Within ML-r2SCAN+rVV10 with HSE06 band edges, I41md NbAs(101) on Fm-3m MgO(100) (remark: this method failed a lab check) is found to have a Schottky barrier height for electrons of 3.36 eV.
the titanium selenide Ti3Se4 [P6_3/m] was studied in ML-r2SCAN meta-GGA, where its B_0 equals 59 GPa.
Within ML-r2SCAN+rVV10 with HSE06 band edges, a film of P6_3/mmc Co(0001) on Fm-3m Rb2SnCl6(110) (remark: this method failed a lab check) is found to have a Schottky barrier height for electrons of 0.12 eV.
Within ML-r2SCAN, quasi-harmonic to first order, the iron rhodium boride FeRh10B3 [C2/m] is found to have an α_V/3 at 300 K (r2SCAN) of 8.4 ppm/°C.
a crystalline Ti electrode on amorphous ZrO2, with 7 O/nm² at the interface was studied in ML-r2SCAN meta-GGA (remark: a learned potential made the glass), where its unrelaxed W_sep equals 4.06 J/m^2.
Within ML-r2SCAN+rVV10 with HSE06 band edges, an antimony atom occupying a sulfur lattice site (SbS) in potassium sulfide K2S [Fm-3m] (in the growth that favours it most) (remark: further charges may be stable) is found to have a formation energy (E_F = E_g/2) of 1.10 eV.
Within ML-r2SCAN+rVV10, the sodium lead protactinium sulfide NaPb2PaS5 [Cmc2_1] is found to have a heat of formation of -1.23 eV per atom.
Ba-Ge-Y-O glass (cation ratio Ba:Ge:Y = 51:41:8) was studied in ML-HSE06 hybrid DFT (remark: a learned potential made the glass), where its predicted band gap including tail states equals 4.66 eV.
Within ML-r2SCAN meta-GGA, a Ta14In7CoSi4C7(0001) slab [P6_3/mmc] is found to have a H adsorption energy (r2SCAN) of -0.14 eV.
La7Y8NiTe12Se3 [Cmm2] was studied in ML-HSE06 hybrid DFT, where its predicted bandgap energy equals 0.00 eV.
I in Co at 600 K was studied in ML-r2SCAN meta-GGA, where its grain boundary segregation free energy equals -1.27 eV.
Within ML-r2SCAN meta-GGA, Mg3Rb8 [Im-3m] is found to have an ω_p of 2.69 eV.
C8H2Ni2O6 [P-1] was studied in ML-HSE06 hybrid DFT, where its high-frequency dielectric constant equals 3.20.
Within an ML model of a learned potential, Ge-Te glass (41 at.% Te, balance Ge) is found to have a dens. of 5.26 g/cm^3.
Within ML-r2SCAN meta-GGA, Ca7GeN6 [Pbcn] is found to have a high-frequency dielectric constant of 5.47.
Within ML-r2SCAN meta-GGA, a B3Bi5O12(321) slab [I-43m] (from the bulk band edges) is found to have an ionization potential of 5.93 eV.
Within ML-r2SCAN meta-GGA, a (11-20)-oriented surface of indium oxide In2O3 [R3m] is found to have an ionization potential of 6.42 eV.
A (110)-oriented surface of nickel chromium germanide Ni2CrGe [Fm-3m] was studied in ML-r2SCAN meta-GGA, where its work function Φ equals 4.61 eV.
the Rh-Pd-Pt-Ga compound RhPd2PtGa2 [Pmc2_1] was studied in ML-r2SCAN meta-GGA, where its ω_p equals 3.38 eV.
Within ML-r2SCAN with HSE06 band edges, Pd5B2 in contact with In2AsP(001) (remark: this method failed a lab check) is found to have a Schottky barrier height for electrons of 0.05 eV.
Within ML-HSE06 + spin-orbit coupling, the Zn0.6875Cd0.3125Se/Al0.6875Ga0.3125Sb heterojunction on a (110) AlSb substrate (remark: this method failed a lab check) is found to have a CBO (second layer − the first layer) of 1.20 eV.
Within ML-RPBE, the (11-2) surface of SnTaWO7 [P21/m] is found to have a H adsorption energy (RPBE) of -0.11 eV.
Cadmium vacancy diffusion in Cd(VO)2(PO4)2 [Fdd2] (ion charge: 2, path: the easiest) was studied in ML-r2SCAN+U on a learned potential's paths, where its migration energy equals 3.14 eV.
The (001) surface of Mo2As [P4/nmm] was studied in ML-r2SCAN meta-GGA, where its specific surface energy equals 0.36 J/m^2.
La3Se4 in contact with Si(111), with interfacial Ir was studied in ML-r2SCAN with HSE06 band edges (remark: this method failed a lab check), where its Schottky barrier height for electrons equals 0.35 eV.
Ti-La-O glass (cation ratio Ti:La = 80:20) was studied in ML-r2SCAN meta-GGA (remark: a learned potential made the glass), where its static dielectric constant equals 30.0.
Within ML-r2SCAN meta-GGA, a neutral O vacancy in Ca3(PO4)2 [R-3] (O-rich) is found to have a formation enthalpy of 5.07 eV.
K0.5Ag0.5NbO3/Ba0.5Ca0.5SnO3 on BiScO3(001) was studied in an ML model of a dielectric-dependent hybrid + spin-orbit coupling (remark: this method failed a lab check), where its VBO (first layer − the second layer) equals 1.02 eV.
AgP2N3F2 [P4_332] was studied in ML-HSEsol, where its heat of formation equals -0.97 eV per atom.
Within ML-HSE06 + spin-orbit coupling, the In0.0625Al0.8125Ga0.125N/GaN heterojunction on a (0001) InN substrate (remark: this method failed a lab check) is found to have a VBO (first layer − the second layer) of -0.33 eV.
Pnma Sb2Se3(100) on Pn-3m Cu2O(110) was studied in ML-r2SCAN+rVV10 (remark: this method failed a lab check), where its interfacial work of separation equals 0.83 J/m^2.
Within ML-r2SCAN meta-GGA, the Co-Sc compound CoSc7 [P-6m2] is found to have a G of 28.6 GPa.